Estimated by a model fitted to DFT

| crystal | case | method | remark | double donor level (+2/+1) above Ev [eV] |
|---|---|---|---|---|
| monoclinic hafnium(IV) oxide | Feᵢ–Sn_Hf center | estimated HSE06 | shallow levels aren't counted | 2.38 |